Rough figures, taken from calculations and perturbed at random.

[approximate r²SCAN] The lowest total energy found for defects 4.94 Å apart minus that of the nearest pair in the -4 charge state for a C_O-Mg_Hf pair in o-HfO₂ (Pca2₁) is about -0.48 eV.
Approximate r²SCAN puts the lowest total energy found for defects 4.64 Å apart minus that of the nearest pair in the -4 charge state for a N_O-V_La pair in rhombohedral AlLaO₃ (R3̄c) at -0.20 eV.
Approximate r²SCAN puts the lowest total energy found for defects 4.57 Å apart minus that of the nearest pair in the 0 charge state for a Mg_Zn-S_O pair in wurtzite ZnO at about -0.34 eV.
Going by approximate r²SCAN, the lowest total energy found for defects 3.81 Å apart minus that of the nearest pair in the 0 charge state for a N_O-Sb_Sn pair in tetragonal rutile SnO₂ should be about 0.25 eV.
The approximate r²SCAN result for the lowest total energy found for defects 2.52 Å apart minus that of the nearest pair in the +3 charge state of an As_C-S_C pair in cubic diamond (C) (remark: As_C–S_C(+3) may not be converged) is -1.5 eV.
With approximate r²SCAN, the lowest total energy found for defects 2.95 Å apart minus that of the nearest pair in the +2 charge state for a P_C-P_C pair in C (Fd3̄m) is -1.68 eV.
